1. In4Zn(1 1 0) (space group I4/m): ML-r2SCAN γ_surf 0.38 J/m2
2. Mn3PdPt8 (space group R32), (01-12) surface: ML-r2SCAN γ_surf 1.87 J/m2
3. Li20U3Ti6N18 (space group Ibam), (110) surface: ML-PBEsol γ_surf 0.83 J/m2
4. Al3Os2(2 1 3) (space group I4/mmm): ML-r2SCAN γ_surf 2.45 J/m2
5. SnOs2Zr3LaBaS(0 0 1) (space group P4/nmm): ML-r2SCAN γ_surf 0.30 J/m2
6. ZnN2Se(0 1 0) (space group Cmcm): ML-r2SCAN+rVV10 γ_surf 0.13 J/m2
7. YRhBi (space group F-43m), (110) surface: ML-r2SCAN γ_surf 1.04 J/m2
8. Ru12Al2Mn6Ca3Sr9(1 2 1) (space group Pnma): ML-PBEsol γ_surf 0.93 J/m2